crystal; space group; functional; bulk elastic modulus [GPa]
monoclinic zinc tetrafluoroberyllate (ZnBeF4); C2/c; ML-r²SCAN+U; 49.4
orthorhombic Pa2Hf2O9; Pmmn; ML-r2SCAN; 203
rhombohedral Ba4ZnTiNb2O12; R-3m; ML-r2SCAN; 147
orthorhombic MgGaSn2; Cmmm; ML-r2SCAN; 50.1
monoclinic LaYScTe3; P21/m; ML-r²SCAN+rVV10; 57
Hf3Rh2Ga3; P-62m; ML-r2SCAN; 146
hexagonal SrBCsAs2; P63mc; ML-r2SCAN; 25.9
tetragonal SrTiO2; I4/mmm; ML-r²SCAN+U; 112
Y18VCu3Te6Se12; P-3m1; ML-r2SCAN; 70
monoclinic Al5FeAgSe9; P2/m; ML-r2SCAN; 35.0
orthorhombic InSbSe4; Cmmm; ML-r²SCAN+U; 41.9
Ra2Mg6In3; P-62m; ML-r2SCAN; 29.3
ScCuAl2; Cmcm; ML-r2SCAN; 104
monoclinic SrInHf2N4; P2/m; ML-r2SCAN; 178
orthorhombic NaNiSn; Pnma; ML-r2SCAN; 59
orthorhombic La5Y; Cmmm; ML-r2SCAN; 24.9
YbMnIn2; Cmcm; ML-r2SCAN; 55
monoclinic LaMg15AlIn7; C2; ML-r2SCAN; 45.5
trigonal Ba2Sc2ZnNiAg2; P3m1; ML-r2SCAN; 38.5
tetragonal Ru5Ge3; P4/mmm; ML-r2SCAN; 249
triclinic MgTi4O10; P-1; ML-r2SCAN; 164
triclinic cesium strontium iodide (CsSrI3); P-1; ML-r²SCAN+rVV10; 12.6
rhombohedral Mn21NbNi3O42; R3; ML-r²SCAN+U; 184
YCu2Al3; P6/mmm; ML-r²SCAN+D4; 110